# Neural-network predictions for known or invented materials

Calculations on Si₆SnGe₄As₁₁ in Pnma with ML-r²SCAN (remark: without LO-TO splitting) yield a highest Γ-point phonon frequency of 460 1/cm.

Calculations on the point defect V(As)⁰ in Li₂MgAsSe₄ in Pmn2₁ (As-rich) with ML-r²SCAN yield an E_f of 1.86 eV.

Calculations on the (011) surface of ReMnB₄ in Pmma with ML-r²SCAN yield a work function Φ of 4.58 eV.

With ML-r²SCAN+rVV10, we obtain for CsHoTe₂ in P6₃/mmc a Tr(κL)/3 of the isotopically pure material at 300 K (BTE, r2SCAN functional) of 2.18 W/(m K).

Calculations on the (11-20) surface of Ti3TaSe8 in R-3m with ML-r²SCAN+rVV10 yield a surface energy σ of 0.53 J/m^2.

Calculations on Ga₃PSe₂ in R3m with ML-r²SCAN yield an optical permittivity ε_opt of 7.57.

With ML-r²SCAN on a learned potential's paths, we obtain for V(Al) migration in ordered AlAs₀.₈₇₅P₀.₁₂₅ in F-43m (ion charge: 3, path: the easiest) a migration energy of 1.98 eV.

Calculations on the point defect Alᵢ in LiVF₆ in R-3 (in the growth that favours it most) with ML-r²SCAN with HSE06 band edges (remark: further charges may be stable) yield an E_form (EF at midgap) of -1.20 eV.

With an ML model of a learned potential, we obtain for amorphous Ga22S56Se22 a mass per unit volume of 3.15 g/cc.

Calculations on the amorphous ZrO₂/Ir₃Tc interface, with 7 O/nm² at the interface with ML-r²SCAN (remark: a learned potential made the glass) yield an ideal work of separation with unrelaxed surfaces of 2.28 J/m^2.

Calculations on BaCu₃TaO₅ in P-1 with ML-HSE yield a predicted band gap of 2.62 eV.

Calculations on Te in Cu at 550 K with ML-r²SCAN yield a segregation free energy at grain boundaries (ΔF_seg) of -0.95 eV.

Calculations on a pair of Ca_C and C_Ca antisite defects in C₁₂H₈Ca₂O₆ in P2₁/c (charge: 0) with ML-r²SCAN yield a defect formation energy E_form of a closely spaced antisite pair of 4.50 eV.

With ML-HSE, we obtain for Ce₃Pt₃Bi₄ in I-43d a predicted band gap of 0.07 eV.

With ML-r²SCAN, we obtain for the (111) surface of HfSe2 in Pa-3 an E_ads(S) from r2SCAN of -0.17 eV.

Calculations on NaPtCu in Imma with ML-r²SCAN, quasi-harmonic to first order yield a r2SCAN-calculated average linear thermal expansivity at T = 300 K of 16.0 ppm/°C.

Calculations on the SiGe(001)/YNi₅ interface with ML-r²SCAN yield an interface energy per unit area of -0.68 J/m^2.

Calculations on amorphous Si₀.₈₆B₀.₁₄O₁.₇₆₁N₀.₁₁₂ with ML-r²SCAN+rVV10 (remark: a learned potential made the glass) yield a formation energy per atom (E_form) of -2.78 eV atom⁻¹.

With ML-RPBE, we obtain for the (311) surface of TaRuGa in Pmma a H adsorption energy (RPBE) of -0.69 eV.

With ML-r²SCAN+rVV10, we obtain for the (11-20) surface of SrHfAs₂ in R-3m a surface energy σ of 1.03 J/m^2.

With ML-r²SCAN, we obtain for a dilute Ru solute in In in I41/amd a solution enthalpy referenced to the pure solute element of 1.17 eV.

With ML-r²SCAN+rVV10 with HSE06 band edges, we obtain for P-31m Ta2N(11-2-1) on Ibam Ba2ZnBi2(010) (remark: this method failed a lab check) an n-type SBH of 0.05 eV.

Calculations on Ac₃Ge₆N₁₁ in P-42₁m with ML-r²SCAN yield a ΔHf of -0.68 eV atom⁻¹.

With ML-r²SCAN+rVV10, we obtain for P6₃mc CdSe(10-10) with a P2₁/c Ag₂SiS₃(001) overlayer, lattice match 2 (remark: this method failed a lab check) an ideal work of separation (W_sep) of 0.48 J/m^2.